{"compound": "BiSc3O6", "space_group": "#148", "method": "ML-r²SCAN+rVV10", "cohesive energy [eV/atom]": 6.4}